Calculated results with some random noise added

With approximate DFT (r2SCAN), we obtain for Li migration by the interstitial mechanism in HfO2 (P21/c) (monoclinic, charge +1) a (1 0 0) in-plane migration barrier of 1.27 eV.

With approximate hybrid DFT (HSE06), we obtain for beryllium incorporated on the boron sublattice neighboring magnesium incorporated on the boron sublattice in h-BN (P6$_3$/mmc, #194) (remark: Be_B–Mg_B(+2) can rearrange into a lower defect) a complex binding energy for E$_F$ at the VBM (energy released on pairing) of 1.17 eV.